At the ML-r2SCAN meta-GGA level, InGaP2 (001) contacted by VN shows a specific interfacial energy of 0.8 J m⁻².